Surrogate-model predictions

compound, functional, remark, W_sep [J/m²]
fcc Co (100)/SmRh (110) interface, ML-r2SCAN+rVV10, -, 3.28
Pm-3m TlBr(100) on P-3m1 SrMg2Sb2(0001), ML-r2SCAN+rVV10, -, 0.41
tetragonal GeO2 (110)/AgAlSe2 (101) interface, ML-r2SCAN+rVV10, -, 1.16
MnIr (110)/Be (0001) interface, ML-r2SCAN+rVV10, -, 4.27
YGe (010)/CuS (0001) interface, ML-r2SCAN+rVV10, -, 2.58
GaSb (100)/cubic CdSe (100) interface, ML-r2SCAN+rVV10, -, 0.98
GaSb (100)/Bi2OS2 (001) interface, ML-r2SCAN+rVV10, -, 0.34
Ca (100)/TaN (11-20) [P-6m2] interface, ML-r2SCAN+rVV10, -, 2.24
RbLuS2 (10-14)/AgInSe2 (110) interface, ML-r2SCAN+rVV10, -, 0.53
NdSF (001)/MgAs4 (101) interface, ML-r2SCAN+rVV10, -, 0.65
C2/m MgV2O6(001) on I41/a BaAu2O4(101), ML-r2SCAN+rVV10, -, 1.29
PaN (100)/BaTe2 (101) interface, ML-r2SCAN+rVV10, this method failed a lab check: work of separation, 1.55
Fm-3m Al(111) on Ibam Ba2ZnSb2(010), ML-r2SCAN+rVV10, this method failed a lab check: work of separation, 0.82
Co2FeSi (100)/SiC (100) [F-43m] interface, ML-r2SCAN+rVV10, this method failed a lab check: work of separation, 4.59
Pt (110)/Pt2B (0001) interface, ML-r2SCAN+rVV10, -, 3.69
TaAs (001)/Nb3Au (100) interface, ML-r2SCAN+rVV10, -, 4.15